Estimated by a model fitted to DFT

o-hafnium oxide in Pca21, defect pair of a tellurium substitutional on oxygen and an iron substitutional on hafnium (Te_O–Fe_Hf)
functional: ML-predicted hybrid DFT (HSE06)
remark: shallow levels aren't counted
transition level below conduction band (+1/-1): 3.81 eV

diamond cubic Si in Fd-3m, interstitial F next to interstitial K
functional: ML-estimated hybrid DFT (HSE06)
binding energy (positive if they attract) (F_i(+1) + K_i(+1) → F_i–K_i(+2)): -0.08 eV